Machine-learning estimates, not calculations

a film of Ni3Sn4 (100) on ZrRh3 (110) was studied in surrogate r2SCAN+rVV10, where its work of separation equals 3.52 J m-2.

P63/mmc GaS(0001) on Fm-3m Li2Te(111) was studied in surrogate r2SCAN+rVV10, where its work of separation equals 0.24 J m-2.